Machine-learning estimates, not calculations

Pm-3m LaPd3(111) on Im-3m Mo(110) | ML-predicted r2SCAN+rVV10 | work of interfacial separation: 3.38 J m⁻²
orthorhombic TaNi3(001) on orthorhombic ZnGeN2(100) | ML-predicted r2SCAN+rVV10 (remark: this method failed a lab check: work of separation) | work of interfacial separation: 2.98 J m⁻²
orthorhombic ZrSi(010) on cubic Sc4C3(100) | ML-predicted r2SCAN+rVV10 (remark: this method failed a lab check: work of separation) | work of interfacial separation: 2.16 J m⁻²
cubic CuI(110) on tetragonal ZnSnAs2(101) | ML-predicted r2SCAN+rVV10 | work of interfacial separation: 0.46 J m⁻²
monoclinic Nb2Se(100) on orthorhombic TcP3(100) | ML-predicted r2SCAN+rVV10 (remark: this method failed a lab check: work of separation) | work of interfacial separation: 1.81 J m⁻²
tetragonal Nb5Ge3(101) on monoclinic MoO2(10-1) | ML-predicted r2SCAN+rVV10 | work of interfacial separation: 2.96 J m⁻²
C2/m Ni3Sn4(001) on P-43n Ag3PO4(100) | ML-predicted r2SCAN+rVV10 (remark: this method failed a lab check: work of separation) | work of interfacial separation: 1.61 J m⁻²
cubic NiAl(111) on monoclinic TaSe3(10-1) | ML-predicted r2SCAN+rVV10 | work of interfacial separation: 1.07 J m⁻²
orthorhombic Cr3C2(100) on tetragonal FePt(100) | ML-predicted r2SCAN+rVV10 | work of interfacial separation: 5.83 J m⁻²
cubic MgSe2(100) on cubic BaO(100) | ML-predicted r2SCAN+rVV10 | work of interfacial separation: 0.45 J m⁻²
R3m MoS2(0001) on Pm-3m ScF3(110) | ML-predicted r2SCAN+rVV10 | work of interfacial separation: 0.17 J m⁻²
tetragonal Co2B(110) on tetragonal TaTe4(100) | ML-predicted r2SCAN+rVV10 | work of interfacial separation: 2.52 J m⁻²
ZrSiO4(100) covered by Al(111) | ML-predicted r2SCAN+rVV10 (remark: this method failed a lab check: a work of adhesion's change between two substrates) | work of separation (WoS): 0.88 J m⁻²
tetragonal Y2BiO2(001) on cubic MgAg(110) | ML-predicted r2SCAN+rVV10 | work of interfacial separation: 1.86 J m⁻²
tetragonal CdSiAs2(110) on SnSe(010) [Cmcm] | ML-predicted r2SCAN+rVV10 | work of interfacial separation: 0.34 J m⁻²
orthorhombic Ir2Si(001) on hexagonal WC(10-10) | ML-predicted r2SCAN+rVV10 | work of interfacial separation: 4.23 J m⁻²